Estimates for ideal, clean interfaces

compound  method  remark  work of separation W_sep [J/m^2]
Cmcm Hf3AlN (001)/Fm-3m Pt (110) interface  surrogate r2SCAN+rVV10  -  5.8
I4/mmm In (101)/I4/mcm Mo2B (001) interface  surrogate r2SCAN+rVV10  -  2.9
Pm-3m TiRe (111)/R-3m CdCl2 (0001) interface  surrogate r2SCAN+rVV10  this method failed a lab check: work of separation  0.6
C2 Ni5Ge3 (100)/R-3m CuInO2 (01-12) interface  surrogate r2SCAN+rVV10  this method failed a lab check: work of separation  1.7